ML-DFT (r2SCAN) gives amorphous Mg oxynitride with 51% N (remark: a learned potential made the glass) a zero-frequency dielectric constant of 11.6. ML-DFT (r2SCAN) predicts that non-crystalline 64.8Al2O3–25.7Ga2O3–9.5SiO2 (mol%) (remark: a learned potential made the glass) has a zero-frequency dielectric constant of 9.1. ML-DFT (r2SCAN) gives non-crystalline Si32Se43Te25 (remark: a learned potential made the glass) a zero-frequency dielectric constant of 7.21. ML-DFT (r2SCAN) gives amorphous Mn57Ta43 oxide (remark: a learned potential made the glass) a zero-frequency dielectric constant of 16.1. ML-DFT (r2SCAN) predicts that amorphous Al50Si50 oxynitride with 24% N (remark: a learned potential made the glass) has a zero-frequency dielectric constant of 7.18. ML-DFT (r2SCAN) predicts that amorphous Hf50Mo32Al18 oxynitride with 28% N (remark: a learned potential made the glass) has a zero-frequency dielectric constant of 19.8. ML-DFT (r2SCAN) predicts that amorphous Li63Sc37 oxide (remark: a learned potential made the glass) has a zero-frequency dielectric constant of 13.2. ML-DFT (r2SCAN) gives non-crystalline Si64H36 (2.019 g/cc) (remark: a learned potential made the glass) a zero-frequency dielectric constant of 11.5. ML-DFT (r2SCAN) predicts that non-crystalline 64TiO2–34.5GeO2–1.5Al2O3 (mol%) (remark: a learned potential made the glass) has a zero-frequency dielectric constant of 16.8. ML-DFT (r2SCAN) gives amorphous In34Se44Te22 (remark: a learned potential made the glass) a zero-frequency dielectric constant of 20.8. ML-DFT (r2SCAN) predicts that non-crystalline Si0.61B0.31Al0.04Ca0.04O0.63N0.77 (remark: a learned potential made the glass) has a zero-frequency dielectric constant of 6.25. ML-DFT (r2SCAN) predicts that non-crystalline 82.4SiO2–12.9Al2O3–4.7La2O3 (mol%) (remark: a learned potential made the glass) has a zero-frequency dielectric constant of 5.80. ML-DFT (r2SCAN) gives non-crystalline 79.5TiO2–13.9Nb2O5–6.6B2O3 (mol%) (remark: a learned potential made the glass) a zero-frequency dielectric constant of 25.9. ML-DFT (r2SCAN) gives non-crystalline 48.2Al2O3–27.2Lu2O3–24.6SiO2 (mol%) (remark: a learned potential made the glass) a zero-frequency dielectric constant of 9.6. ML-DFT (r2SCAN) gives non-crystalline Ge19As81 (remark: a learned potential made the glass) a zero-frequency dielectric constant of 15.8. ML-DFT (r2SCAN) gives amorphous Ba37Zr35Hf28 oxynitride with 26% N (remark: a learned potential made the glass) a zero-frequency dielectric constant of 18.2. ML-DFT (r2SCAN) predicts that non-crystalline 78.9TiO2–11.1Ta2O5–10SiO2 (mol%) (remark: a learned potential made the glass) has a zero-frequency dielectric constant of 23.3. ML-DFT (r2SCAN) predicts that non-crystalline Ti33Sb59Te8 (remark: a learned potential made the glass) has a zero-frequency dielectric constant of 25.7. ML-DFT (r2SCAN) predicts that amorphous Hf58Zn20Sr11Al11 oxide (remark: a learned potential made the glass) has a zero-frequency dielectric constant of 16.4. ML-DFT (r2SCAN) gives non-crystalline Si0.69B0.18Al0.13O1.342N0.335 (remark: a learned potential made the glass) a zero-frequency dielectric constant of 4.78. ML-DFT (r2SCAN) gives non-crystalline Zr12S62Se26 (remark: a learned potential made the glass) a zero-frequency dielectric constant of 8.1. ML-DFT (r2SCAN) gives non-crystalline 48GeO2–44HfO2–8SiO2 (mol%) (remark: a learned potential made the glass) a zero-frequency dielectric constant of 10.8. ML-DFT (r2SCAN) predicts that amorphous Nb61Bi17La17Si5 oxide (remark: a learned potential made the glass) has a zero-frequency dielectric constant of 23.5. ML-DFT (r2SCAN) predicts that non-crystalline 29.9Al2O3–54.5SiO2–15.6TeO2 (mol%) (remark: a learned potential made the glass) has a zero-frequency dielectric constant of 6.45. ML-DFT (r2SCAN) predicts that amorphous Si70La23Zr7 oxide (remark: a learned potential made the glass) has a zero-frequency dielectric constant of 8.7. ML-DFT (r2SCAN) predicts that non-crystalline 48.7B2O3–28.3In2O3–23TeO2 (mol%) (remark: a learned potential made the glass) has a zero-frequency dielectric constant of 9.5. ML-DFT (r2SCAN) gives non-crystalline Ge20P5S59Se16 (remark: a learned potential made the glass) a zero-frequency dielectric constant of 5.95. ML-DFT (r2SCAN) predicts that amorphous Si31Ge6Se63 (remark: a learned potential made the glass) has a zero-frequency dielectric constant of 6.67. ML-DFT (r2SCAN) predicts that non-crystalline Si0.82Mg0.18O1.661N0.106 (remark: a learned potential made the glass) has a zero-frequency dielectric constant of 5.06. ML-DFT (r2SCAN) gives non-crystalline 50Al2O3–38.7P2O5–11.3SiO2 (mol%) (remark: a learned potential made the glass) a zero-frequency dielectric constant of 5.25. ML-DFT (r2SCAN) predicts that amorphous Pt39Si37Ca24 oxide (remark: a learned potential made the glass) has a zero-frequency dielectric constant of 9.6. ML-DFT (r2SCAN) gives non-crystalline 45ZnO–30ZrO2–25HfO2 (mol%) (remark: a learned potential made the glass) a zero-frequency dielectric constant of 19.0.